AlMnLa3S7 in Cm, #8; ML-r2SCAN; electron effective mass along c 3.2 m_0
Cd2MgO3 in C2/c; ML-r2SCAN; electron effective mass along c 0.214 m_0
La3SiN3S2 in P63/m, #176; ML-r2SCAN; electron effective mass along c 0.76 m_0
NiLa5Se8 in I-4, #82; ML-r²SCAN+rVV10; electron effective mass along c 3.8 m_0
AuAg3O2 in R-3m, #166; ML-r2SCAN; electron effective mass along c 0.90 m_0
In3As2P in Cmc21; ML-r²SCAN+rVV10; electron effective mass along c 0.049 m_0
GeAsSe in Pnna, #52; ML-r²SCAN+rVV10; electron effective mass along c 0.61 m_0
ordered Al0.5In0.5Sb0.5P0.5 in P21/c, #14; ML-r²SCAN+rVV10; electron effective mass along c 0.253 m_0
TlGeSbO6 in P312, #149; ML-r2SCAN; electron effective mass along c 0.197 m_0
CrAl2GaS6 in C2/c, #15; ML-r2SCAN; electron effective mass along c 1.75 m_0
Ta2CaSe6 in P-31m, #162; ML-r²SCAN+rVV10; electron effective mass along c 2.46 m_0
Ag2Pb2GeS4 in P2/c, #13; ML-r2SCAN; electron effective mass along c 0.39 m_0